Compound  Space group  System  Functional  Remark  Result
Cl4HgMn  P2/m, No. 10  -  ML-r2SCAN+rVV10  -  predicted band-gap energy 1.9 eV
ErSi on SiGe(110)  -  -  ML-r2SCAN with HSE06 band edges  this method failed a lab check; 4f levels left out  electron injection barrier 0.7 eV
B2Co5InMg2  P4/mbm, No. 127  (110) surface plane  ML-r2SCAN  -  surface energy 1.8 J/m2
amorphous Mg57Si43 oxynitride with 12% N  -  -  an ML model of a learned potential  -  mass per unit volume 2.8 g/cc
K3Se3Sn  C2/m, No. 12  -  ML-r2SCAN and r2SCAN+rVV10  -  static relative permittivity 8
glassy Si0.57Ca0.35Zr0.08O0.757N0.595  -  -  ML-r2SCAN+rVV10  a learned potential made the glass  Young's modulus E 112 GPa
ZnCdGeSbAs2  P212121  In on Cd's site  ML-r2SCAN with HSE06 band edges  further charges may be stable  charge-state transition level (+1/0) referenced to the VBM 0.8 eV
InLi6Mg3  P2_1/m, No. 11  -  ML-r2SCAN  -  predicted band-gap energy 0.0 eV
CaI2N2  C2/m, No. 12  -  ML-r2SCAN+rVV10  -  electron effective mass m* 1.1 m0
Cr3F24Fe2W3  P3, No. 143  300 K  ML-r2SCAN+U  -  isotopically pure κ_ph 1.9 W/m-K
tetragonal LaOF (101)/hexagonal TiSe (10-10), fit 2  -  -  ML-r2SCAN+rVV10  this method failed a lab check  separation work 0.9 J/m2
glassy Sb27S57P16  -  -  ML-r2SCAN+rVV10  a learned potential made the glass  Young's modulus E 19 GPa
glassy Si0.64B0.36O1.661N0.106  -  -  ML-r2SCAN with HSE06's shift  a learned potential made the glass; this method failed a lab check  predicted Tauc gap 6.9 eV
crystalline CuZn–amorphous ZrO2 interface  -  -  ML-r2SCAN  a learned potential made the glass  work of separation W_sep without relaxation 0.8 J/m2
glassy La0.31Si0.3Mg0.21Ba0.18O1.022N0.288  -  -  ML-r2SCAN+rVV10  a learned potential made the glass  ΔE_f -2.8 eV atom⁻¹
LiPd2Rh  Cm, No. 8  -  ML-r2SCAN+rVV10  -  bare plasma frequency ω_pl 4.9 eV